ML estimates for possibly hypothetical materials (not simulated directly)

TiTe deposited on Si(110), with Ca segregated at the interface by ML-r2SCAN with HSE06 band edges (remark: this method failed a lab check) → Schottky barrier Φ_n 0.31 eV
Ti(0001) contact to 1L phosphorene by ML-r2SCAN+rVV10 with HSE06 band edges (remark: this method failed a lab check) → Schottky barrier Φ_n 0.84 eV
AgMg2AlSe4(010) slab (Pmn21) by ML-DFT-r2SCAN → surface formation energy 0.37 J m-2
PbTiO3/AgNbO3 heterojunction, pseudomorphic on PrScO3(001) by an ML model of a dielectric-dependent hybrid+SOC (remark: this method failed a lab check) → valence-band offset (first layer minus the second layer) 0.26 eV
NH4CdF3 (P-4m2), (210) surface by ML-r2SCAN+rVV10 → surface formation energy 0.61 J m-2
calcium tungstate (I41/a) by ML-DFT-r2SCAN (remark: without LO-TO splitting) → highest optical phonon frequency at Γ 936 cm⁻¹
P63/mmc GaS(0001) on P3121 AlAsO4(01-12) by ML-r2SCAN+rVV10 with HSE06 band edges → valence-band offset (film minus the substrate) 3.39 eV
silver antimony selenide (P4/mmm) by ML-DFT-HSE06 → predicted E_g 0.00 eV
Rb2Au5In3 (Ibam), (121) surface by ML-DFT-r2SCAN → surface formation energy 0.46 J m-2
cubic SrO(100) covered by hexagonal ZnO(11-20) by ML-r2SCAN+rVV10 (remark: this method failed a lab check) → work of separation per unit area 1.11 J m-2
Cu2CdGeTe2S2 (C2), V_{Cu} by ML-r2SCAN+rVV10 with HSE06 band edges (remark: further charges may be stable) → ε(0/−1) − E_v 0.03 eV
non-crystalline As44Te46S10 by ML-DFT-HSE06 (remark: a learned potential made the glass) → predicted band gap excluding tail states 1.46 eV